{"compound": "amorphous C56S32H12 at 2.617 g/cm³", "method": "ML-r2SCAN+rVV10", "remark": "a learned potential made the glass", "formation energy [eV/atom]": 0.33}
{"compound": "K2NaGaAs2", "space_group": "Ibam", "method": "ML-r2SCAN+rVV10", "mean electron mass [electron masses]": 0.202}
{"compound": "Sr2TeS6", "space_group": "P-1", "method": "ML-r2SCAN+rVV10", "mean electron mass [electron masses]": 0.83}
{"compound": "stack with a mixed oxide of calcium (50%) and praseodymium (50%) between amorphous SiO2 and amorphous HfO2", "method": "ML-r²SCAN", "remark": "a learned potential made the glass; this method failed a lab check; the HfO2 is largely crystalline", "threshold shift [V]": -0.777}
{"compound": "In0.9375Ga0.0625As/aluminum antimonide heterojunction, (001) orientation, at the in-plane lattice constant of InAs0.9375Sb0.0625", "method": "ML-HSE06 + SOC", "remark": "this method failed a lab check", "electron barrier from the first layer into the second [eV]": 1.41}
{"compound": "YGaO3", "space_group": "Pnma", "method": "ML-evGW0", "estimated band gap [eV]": 6.81}
{"compound": "amorphous 36.4Al2O3-57.1SiO2-6.4Y2O3 (mol%)", "method": "ML-HSE", "remark": "a learned potential made the glass", "estimated gap with tail states [eV]": 5.62}
{"compound": "K2TiO3", "space_group": "P1", "method": "ML-r²SCAN", "shear modulus [GPa]": 18.0}
{"compound": "diiridium phosphide (110) on top of Ba2OTe (001)", "method": "ML-r2SCAN+rVV10 with HSE06 band edges", "remark": "this method failed a lab check", "electron barrier [eV]": 0.68}
{"compound": "P63mc ZnO(0001)B on P4mm BaTiO3(210), fit 2", "method": "ML-r2SCAN+rVV10", "remark": "this method failed a lab check", "work of separation [J/m²]": 2.14}
{"compound": "ZnS0.875Se0.125/Al0.5625Ga0.4375As0.3125P0.6875 heterojunction, (001) orientation, at the in-plane lattice constant of GaP", "method": "ML-HSE06 + SOC", "remark": "this method failed a lab check", "electron barrier from the first layer into the second [eV]": -0.20}
{"compound": "amorphous Sb13As10Se77", "method": "ML-r2SCAN+D3", "remark": "a learned potential made the glass", "formation energy [eV/atom]": 0.00}
{"compound": "BaMg5", "space_group": "P6/mmm", "method": "ML-PBEsol + SOC", "resistivity at 300 K [μΩ cm]": 29.2}
{"compound": "niobium pentoxide (110)/potassium (110) interface", "method": "ML-r2SCAN+rVV10", "remark": "this method failed a lab check", "work of separation [J/m²]": 1.17}
{"compound": "amorphous Co65Nb19Cr10Sc6", "method": "ML-r²SCAN", "remark": "a learned potential made the glass", "density [g/cm³]": 8.14}
{"compound": "Ca2Ni2P", "space_group": "C2/c", "method": "ML-r²SCAN", "bulk modulus [GPa]": 76}